Predictions of a model fitted to DFT for known or invented materials (not first-principles results):

K4MgBi2 (space group R-3m) by ML-DFT-r2SCAN → electron effective mass m* 0.163 m_0
sodium tin fluoride NaSn4F7 (space group P1) by ML-DFT-r2SCAN → electron effective mass m* 0.98 m_0
AgBaTeCl (space group P4/nmm) by ML-r2SCAN+rVV10 → electron effective mass m* 0.36 m_0
MoIn3Li3Ba3O12 (space group C2/c) by ML-DFT-r2SCAN → electron effective mass m* 2.37 m_0
calcium lithium zinc chloride CaLiZnCl5 (space group C2/c) by ML-r2SCAN+rVV10 → electron effective mass m* 0.54 m_0
cesium bismuth chloride CsBiCl3 (space group Pnnm) by ML-r2SCAN+rVV10 → electron effective mass m* 0.57 m_0
ThH2S (space group P6_3/mmc) by ML-DFT-r2SCAN → electron effective mass m* 0.85 m_0
Te2W3Se7I5Br5 (space group P21212) by ML-r2SCAN+rVV10 → electron effective mass m* 2.52 m_0
K6IBr2Cl3 (space group R3m) by ML-r2SCAN+rVV10 → electron effective mass m* 0.43 m_0
Na2Pb2Si2O9 (space group Pna2_1) by ML-DFT-r2SCAN → electron effective mass m* 0.51 m_0
silver zinc gallium selenide AgZn2GaSe4 (space group I-42m) by ML-r2SCAN+rVV10 → electron effective mass m* 0.122 m_0
calcium zinc titanium oxide Ca3ZnTi5O14 (space group P321) by ML-DFT-r2SCAN → electron effective mass m* 3.8 m_0